Estimated by a model fitted to DFT

Compound & Functional & Remark & Work of separation [J/m²] \\
\hline
cubic NbC(100) grown on L12 ThRh$_{3}$(110) & ML-estimated r2SCAN+rVV10 & - & 3.44 \\
bcc Ra(110) grown on hexagonal Ho(0001) & ML-estimated r2SCAN+rVV10 & - & 1.23 \\
interface between Ce(001) and TaN-terminated TaN(10−11) (tungsten carbide structure) & ML-estimated r2SCAN+rVV10 & this method has passed no lab check, and failed one on pairs that react & 3.44 \\
interface between Ce(001) and ZrSiO$_{4}$(100) (zircon type) & ML-estimated r2SCAN+rVV10 & this method failed a lab check: a work of adhesion's change between two substrates & 1.74 \\
tetragonal Hf$_{2}$Si(101) grown on fcc Co(110) & ML-estimated r2SCAN+rVV10 & - & 4.06 \\
fcc Ag(111) grown on tetragonal GeO$_{2}$(100) & ML-estimated r2SCAN+rVV10 & this method failed a lab check: work of separation & 0.66 \\
Fm-3m Co(100) on F-43m BAs(100) & ML-estimated r2SCAN+rVV10 & this method failed a lab check: work of separation & 3.68 \\
cubic NbC(100) grown on tetragonal InGaSb$_{2}$(100) [zincblende (110)] & ML-estimated r2SCAN+rVV10 & this method failed a lab check: work of separation & 0.69 \\